Machine-learning estimates, not calculations

With ML-estimated HSE06, we obtain for the nearest-neighbour pair of Mo at a site normally held by Ga and Hf on the Ga sublattice in β-Ga2O3 (space group C2/m) a pair binding energy (Hf_Ga(+1) + Mo_Ga(+2) → Hf_Ga–Mo_Ga(+3)) of -0.69 eV.
With estimated HSE06, we obtain for the Hf_Al-In_Al complex in wurtzite AlN (space group P63mc) (remark: shallow levels aren't counted) a E(+1/0) − E_VBM of 4.78 eV.
Calculations on a Cd atom occupying a Ga site paired with an Y atom occupying a Ga site in wurtzite GaN with estimated HSE06 yield a neutral complex dissociation energy of 0.04 eV.
Calculations on Lu on Hf's site next to a vacancy of Hf in baddeleyite-type HfO2 with ML-estimated HSE06 yield a binding energy of the pair in charge state -3 of -0.02 eV.
With ML-predicted HSE06, we obtain for a nearest-neighbor pair of a Na atom at an interstitial site and Si on the Zr site in HfZrO4 (space group Pc) (an ordered alloy) (remark: shallow levels aren't counted) a transition level above valence band (+1/0) of 4.95 eV.
Calculations on interstitial Fe atoms with charge +2 in Cu2O (cuprite) with ML-r2SCAN yield a kinetic barrier to long-range diffusion of 0.52 eV.
With estimated HSE06, we obtain for the P_O-V_O pair in wurtzite BeO a charge-conserving binding energy for P_O(+1) + v_O(+2) → P_O–v_O(+3) of -0.36 eV.
Calculations on the Mg_B-Cu_i pair in h-BN (space group P63/mmc) with ML-HSE06 yield a binding energy for Mg_B(-1) + Cu_i(+1) → Mg_B–Cu_i(0) of 2.31 eV.
With ML-predicted HSE06, we obtain for a Cd_Ce substitution next to a Li atom occupying a Ce site in ceria (CeO2) (space group Fm-3m) a complex binding energy for total charge -4 of 0.09 eV.
With surrogate HSE06, we obtain for a V_Si vacancy next to a Cu interstitial in alpha-quartz SiO2 (space group P3221) (remark: shallow levels aren't counted) a ε(-1/-2) above the valence band maximum of 5.02 eV.
Calculations on a carbon atom at an interstitial site beside tin on the magnesium site in B1 MgO with estimated HSE06 (remark: shallow levels aren't counted) yield a thermodynamic charge transition level (+5/+4) from the valence band of 0.29 eV.
With ML-estimated HSE06, we obtain for Cl on Te's site next to Si on Cd's site in zinc-blende CdTe (space group F-43m) a defect-pair binding energy for Cl_Te(+1) + Si_Cd(+2) → Cl_Te–Si_Cd(+3) of -0.61 eV.
Calculations on a complex of interstitial C and an extra, interstitial O atom in α-Al2O3 with ML-estimated HSE06 yield a binding energy (positive if they attract) (C_i(+4) + O_i(0) → C_i–O_i(+4)) of 0.82 eV.
With ML-HSE06, we obtain for the Zr_Si-Ni_i pair in Si2N2O (space group Cmc21) (remark: shallow levels aren't counted) a location of ε(+2/+1) above the valence band edge of 0.27 eV.
Calculations on the nearest-neighbour pair of N at a site normally held by O and the W_Zr substitutional defect in monoclinic ZrO2 (space group P21/c) with estimated HSE06 (remark: shallow levels aren't counted) yield a ε(+7/+6) referenced to the valence band edge of 0.54 eV.
Calculations on the Cu_i-Li_i complex in cubic Sc2O3 (space group Ia-3) with ML-predicted HSE06 (remark: shallow levels aren't counted) yield a +3/+2 level relative to the VBM of 2.03 eV.
Calculations on the Cl_i-Ni_i complex in diamond cubic Si (space group Fd-3m) with ML-HSE06 (remark: shallow levels aren't counted) yield a ε(+1/0) − E_V of 1.02 eV.
Calculations on a single Zn atom replacing Si as a nearest neighbour of one C atom in place of a host Si atom in 4H-SiC with ML-estimated HSE06 (remark: shallow levels aren't counted) yield a position of the +1/0 level above the VBM of 0.07 eV.
With estimated HSE06, we obtain for one Co atom in an interstitial position as a nearest neighbour of substitutional Zr on the Ge site in germanium an association energy for Zr_Ge(0) + Co_i(+1) → Zr_Ge–Co_i(+1) of 0.25 eV.
Calculations on substitutional N on the O sublattice beside I in place of one O atom in hexagonal La2O3 with ML-HSE06 (remark: shallow levels aren't counted) yield an energy of the +3/+2 transition above the valence band top of 1.75 eV.
Calculations on one Ga atom in place of a host O atom paired with the Re_In substitutional defect at nearest-neighbour distance in bixbyite In2O3 with estimated HSE06 yield a binding energy (positive if they attract) (Ga_O(-1) + Re_In(+2) → Ga_O–Re_In(+1)) of 2.22 eV.
Calculations on a nearest-neighbor pair of Mg at a Hf site and a Be_Si substitution in hafnon, HfSiO4 with estimated HSE06 yield an energy gain upon Be_Si(0) + Mg_Hf(-2) → Be_Si–Mg_Hf(-2) of 0.62 eV.
Calculations on a complex of a S_O substitution and Sb on the Sr site in tetragonal SrTiO3 with surrogate HSE06 yield a binding energy (attraction positive) for S_O(+5) + Sb_Sr(+3) → S_O–Sb_Sr(+8) of -0.2 eV.
With estimated r2SCAN, we obtain for I atom at an interstitial site carrying total charge +1 in bulk 2H-WS2 a migration barrier of 0.97 eV.
Calculations on mobile interstitial Ge in the +2 charge state in litharge-type SnO with surrogate HSE06 yield a migration energy of 1 eV.
With ML-predicted r2SCAN, we obtain for interstitial Sn, q = 0 in InGaAs2 (ordered zinc-blende) a migration energy of 0.58 eV.
With ML-predicted HSE06, we obtain for a complex of Be on the In site and a Si atom occupying an O site in InGaZnO4 (space group P2/m) (an ordered alloy) a charge-conserving binding energy for Be_In(-1) + Si_O(0) → Be_In–Si_O(-1) of 1.03 eV.
Calculations on Cl at an interstitial site directly beside Y on the Mo sublattice in 2H-MoS2 (space group P63/mmc) with ML-estimated HSE06 yield a binding energy in the neutral charge state of 1.88 eV.
With ML-predicted HSE06, we obtain for interstitial N atoms in the +3 charge state in Y2O3 (bixbyite) a kinetic barrier to long-range diffusion of 1.1 eV.
Calculations on vacancy-mediated In diffusion in GeO2 (space group P42/mnm) (rutile, on Ge's site, paired with a vacancy of Ge, charge -5) with estimated HSE06 yield an energy barrier for diffusion (excluding formation) of 2.53 eV.
Calculations on the As_N-C_N complex in β-Si3N4 (space group P63/m) with estimated HSE06 yield a binding energy (positive if they attract) (Fermi level at the valence band's top) of 0.73 eV.
Calculations on Be on the Ti site paired with a Ti vacancy, q = -6 in TiO2 (space group I41/amd) (anatase) with ML-estimated r2SCAN yield a migration barrier of 1.91 eV.